Surrogate-model predictions

* bixbyite In2O3 (Ia-3), N on O's site next to Te on O's site: ML-predicted DFT-HSE06 (remark: shallow levels aren't counted) (1−/1+) CTL above the VBM 2.2 eV
* ferroelectric orthorhombic HfO₂, As–Co defect pair (As_{Hf}–Coᵢ): estimated DFT-HSE06 (remark: shallow levels aren't counted) (2+/3+) CTL below the CBM 3.55 eV
* diamond-cubic Ge (Fd-3m), P on Ge's site next to interstitial N: ML-predicted DFT-HSE06 binding energy (> 0 is attractive) for P_{Ge}¹⁺ + Nᵢ⁰ ⇌ (P_{Ge}-Nᵢ)¹⁺ 0.42 eV
* wurtzite GaN (#186), C–Ga defect pair (C_{Ga}–Gaᵢ): ML-estimated DFT-HSE06 binding energy (> 0 is attractive) for C_{Ga}¹⁺ + Gaᵢ¹⁺ ⇌ (C_{Ga}-Gaᵢ)²⁺ 3.26 eV
* rhombohedral LaAlO3 (R-3c), interstitial C next to interstitial F: estimated DFT-HSE06 (remark: shallow levels aren't counted) (0/3+) CTL below the CBM 2.83 eV
* InGaZnO4 (P2/m), N on O's site next to Y on In's site, an ordered alloy: estimated DFT-HSE06 binding energy (> 0 is attractive) for N_{O}¹⁻ + Y_{In}⁰ ⇌ (N_{O}-Y_{In})¹⁻ -0.15 eV
* molybdenite (MoS₂) (#194), C–Cl defect pair (C_{S}–Clᵢ): ML-DFT-HSE06 binding energy (> 0 is attractive) for C_{S}⁰ + Clᵢ¹⁺ ⇌ (C_{S}-Clᵢ)¹⁺ 1.23 eV
* 2H-WS₂, O–Be defect pair (O_{S}–Beᵢ): ML-predicted DFT-HSE06 (remark: shallow levels aren't counted) (0/1+) CTL above the VBM 1.12 eV